These calculated values have been blurred a little, so none is exact.

The approximate r2SCAN+rVV10 with HSE06 band edges Schottky barrier height for electrons for anatase-structured TiO₂(101) covered by Cu(001) is 0.13 eV.
Applied to a Σ5 twist (100) grain boundary in Cu with S in hole 2 and S in hole 3 and C for its roomy atom and its tight atom taken out, approximate r2SCAN (VASP, on a learned potential's structure, cutoff ev: 450, mesh ang: 32) gives the segregation energy normalized by the number of defects as -0.65 eV.
The approximate r2SCAN with HSE06 band edges value of the Schottky barrier height for electrons for Hf2Ga3 on Si(110) (remark: this method failed its lab check) is about 0.42 eV.
Modelling a complex of In replacing Sn and an O-site vacancy in tetragonal SnO with approximate HSE06, one finds that the binding energy Eb (neutral pair from neutral constituents, positive means attraction) is 0.93 eV.
The approximate r2SCAN+rVV10 with HSE06 band edges value of the ΔEv (ZrO₂ relative to HfS₂) for HfS₂(0001) with a tetragonal ZrO₂(101) overlayer is -1.06 eV.
For a complex of an O self-interstitial and an O self-interstitial in beta-Ga₂O₃, the binding energy Eb (neutral pair from neutral constituents, positive means attraction) at the approximate HSE06 level of theory is about 0.29 eV.
The approximate HSE06 number for the dopant segregation energy (interface minus Si bulk) of B substituting for Ge or Si at the Si₀.₇₅Ge₀.₂₅/Si(110) heterointerface (1.19×10¹⁴ per cm²) (remark: the alloy is an ordered stand-in) is -0.12 eV.
In approximate r2SCAN+rVV10 with HSE06 band edges, the ΔEc (GeH relative to HfS₂) associated with the GeH/HfS₂ vdW heterojunction (remark: unreliable, as it has next to no gap) is about 1.5 eV.
For a complex of B replacing Si and La replacing Hf in HfSiO₄ (I4₁/amd), approximate HSE06 gives the binding energy Eb (neutral pair from neutral constituents, positive means attraction) as about 1.43 eV.
